Surrogate-model predictions

film of orthorhombic NbB(001) on monoclinic As2S3(010) by ML-estimated r2SCAN+rVV10 (remark: this method failed a lab check: work of separation) -> ideal work of separation 2.38 J m⁻²
film of 3C-Ag(111) on cementite-type Cr3C(001) by ML-estimated r2SCAN+rVV10 -> ideal work of separation 3.15 J m⁻²